Predictions of a model fitted to DFT (not calculations)

Ca2In5La2Mg28Zn3 in No. 139 by ML-DFT-r2SCAN → imaginary dielectric function ε_2 (interband only) at 0.75 eV 81